Estimates, from a fitted model

Columns: ML-estimated fundamental band gap [electronvolts]; ML-estimated melting point [K]; ML-estimated static relative permittivity; ML-estimated bulk modulus [gigapascals]
Sb0.366P0.854Bi0.75S3.04: 1.58 880 32.9 28.4
BaGeS4Zn: 3.55 1363 9.2 36.3
CrP2FeO6: 2.43 1355 7.7 95
Ag0.3K0.7Br: 4.17 761 6.5 18.9
NaBrF6: 3.99 438 5.7 15.7
SiAsIr: 1.07 1694 24.2 188
Ag6Mg2C4SO16: 3.56 961 10.6 70
NaSb3PbS6: 1.56 845 58 29.1
SbTlAg2Se3: 1.18 733 31.0 27.8
Gd2.91Dy0.09AlO6: 5.96 2370 14.4 144
Na0.2Li0.8Br: 7.13 803 11.2 24.2
MgZn2Cd2Se5: 2.49 1413 8.9 56
K0.992Lu0.548Nd0.548Gd0.03S2: 3.59 1861 11.4 47.1
Ti0.5Fe2.5O4: 1.34 1669 20.1 166
Mg0.78Sn0.22O: 3.63 1836 14.6 112
CsSrPO4: 7.21 1570 9.8 53
Tl0.8Rb0.2InSe2: 1.57 982 21.1 22.7
Mn0.08Zn0.92SiN2: 4.06 1933 9.8 209
AlPdI4: 2.44 607 5.9 12.0
Rh2Ca3O6: 1.75 1908 12.0 152
Hg6Nd4B14O33: 3.93 1243 10.1 109
LiNb3Bi4S0.12O11.88: 2.99 1387 72 85
Zn6S4.4Se0.6Cl2: 2.80 1312 9.1 48.5
NaH2IO: 4.76 579 6.4 16.0
Sn0.06Ca0.94S: 3.91 2344 11.4 63
H2MnN5S: 3.34 591 6.4 28.6
Fe7Sb6H4O24: 2.13 1369 14.6 136
Ag1.3Ba6Sn5.7S16: 1.87 1234 17.2 39.2
Ho3Li3S2O12: 6.95 1526 9.7 102
CsFeO2: 3.10 1533 12.7 59
Se0.96S0.04: 1.92 464 11.2 14.6
ordered Al0.8Ga0.2N: 5.32 2465 9.2 204